{"compound": "Si₂₃.₆Li₂₂.₇O₄₄N₉.₇ glass", "method": "ML-r2SCAN+rVV10", "remark": "a learned potential made the glass", "ρ [g/cm3]": 2.46}